These calculated values have been blurred a little, so none is exact

ZnGaInO4 in P2/m, #10, complex of an aluminum-on-gallium substitution and interstitial fluorine, long-range-ordered alloy by approximate HSE06 (remark: Al_Ga–F_i can rearrange into a lower defect) → transition level above valence band (0/-1) 0.65 eV
AlN, complex of a boron-on-aluminum substitution and a lithium-on-aluminum substitution by approximate HSE06 (remark: the host may rearrange around B_Al–Li_Al(+2)) → binding energy (positive if they attract) (Fermi level at the valence band's top) 0.62 eV